Values estimated by a neural network for real and hypothetical materials

- C22H18N4O2 (P-1): ML-r2SCAN and r2SCAN+rVV10 electronic permittivity 3.25
- ZnAg2SiSe4 (R-3): ML-r2SCAN electronic permittivity by r2SCAN 6.81
- BaSrAu₄O₈ (Pmc2₁): ML-HSE06 electronic permittivity 4.82
- SrCo2O4 (Pnma): ML-HSE06 electronic permittivity 5.73
- Pt₂Br₃F₅ (P1̄): ML-r2SCAN and HSE06 electronic permittivity 4.26
- Zn9Cu6Ge10O35 (Cmc21): ML-HSE06 electronic permittivity 3.61
- ZnBeSe₂ (I4̄2d): ML-r2SCAN and r2SCAN+rVV10 electronic permittivity 6.03
- CsInS₂ (P2₁/c): ML-HSE06 electronic permittivity 3.96